compound  space group  system  method  remark  result
AlSnGePt9  P3221  -  ML-DFT (r2SCAN)  -  largest principal plasma frequency 2.7 eV
Ni5Pt2Zn  I4/mmm  -  ML-DFT (r2SCAN)  -  average acoustic velocity 2.9 km s⁻¹
Ir2SbSc4Zn  R-3m  -  ML-DFT (r2SCAN)  -  average acoustic velocity 2.6 km s⁻¹
KPdRbSe2  Imm2  -  ML-r2SCAN+rVV10  -  ΔE to next CB 2.7 eV
BaMnSiO4  Cmcm  -  ML-r2SCAN+U shifted to the HSE06 gap  -  limiting efficiency of a 0.5-micrometre-thick solar cell based on the direct absorption spectrum 0 %
Nb3In/Si(100) interface  -  -  ML-r2SCAN with HSE06 band edges  this method failed a lab check  p-type SBH 0.8 eV
CoNbTi2  P4_2/mmc  -  ML-DFT (r2SCAN)  -  minimum unscreened plasma frequency 2.9 eV
ZnGaSn3NO7  Pca21  at 300 K  ML-DFT (r2SCAN)  -  lattice thermal conductivity of a polycrystal with 100 nm grains 5 W/(m K)
RhSn2Y2  C2/m  -  ML-DFT (r2SCAN)  -  absorptive part of the interband relative permittivity at 5 eV 9
In2Mg6Pt  P-62m  -  ML-DFT (r2SCAN)  -  calculated density 5.1 g/cm3
C5H6Cl2O4  C2/c  -  ML-r2SCAN+rVV10 shifted to the HSE06 gap  -  direct contribution to the absorption coefficient at 589 nm 0 per μm
MgO8Si4  Cm  -  ML-r2SCAN+U  -  predicted derivative of the smallest direct gap with respect to ln V -1.0 eV
Au2BaSr10  Fmmm  -  ML-DFT (r2SCAN)  -  absorptive part of the interband relative permittivity at 1.25 eV 18
ScCo4S8  P63/mmc  -  ML-DFT (r2SCAN)  -  DOS at the Fermi level 0.51 per eV per atom
As2Ni5Pd2Rh12RuY  C2/m  -  ML-DFT (r2SCAN)  -  DOS at the Fermi level 0.9 per eV per atom
CuNi3O4  Ama2  -  ML-r2SCAN+U  -  S-wave velocity V_S 3.5 km s⁻¹
HgO2Ra  R-3m  -  ML-r2SCAN+rVV10 shifted to the HSE06 gap  -  V_d 25
Ca3C3Te  Cmmm  -  ML-DFT (r2SCAN)  -  r²SCAN energy gap without spin-orbit interaction 0.8 eV
Al2Dy3Er3O12  P3m1  (01-12) slab, from the bulk band edges  ML-hybrid DFT (HSE06)  4f levels left out  EA 0.7 eV
DyH3O3  Cc  -  ML-r2SCAN shifted to the HSE06 gap  -  V_d 60
Cs3Fe2H9  P6_3/mmc  -  ML-DFT (r2SCAN)  -  splitting between the lowest CB and the next like-spin CB 0.0 eV
Os2Pt9Zn  P4/mmm  -  ML-DFT (r2SCAN)  -  spin polarisation P(E_F) 7 %
Cl6MgMnZn  P-31c  -  ML-r2SCAN+U shifted to the HSE06 gap  -  ordinary refractive index at 589 nm 1.8
C2NiO6Sn  R-3  (01-12) slab  ML-r2SCAN+U  -  filled surface-state position with respect to the VB maximum 0.24 eV